Compound	Symmetry	Theory	N(EF) [per eV per atom]
CaPt2Sn	P63/mmc, #194	ML-r2SCAN	0.50
Fe14IrMo	Cmmm, #65	ML-r2SCAN	0.6
Ac6In4MnN4Zn	P3m1, #156	ML-r2SCAN	0.31
V2AgNi	P4/nmm	ML-r2SCAN	0.7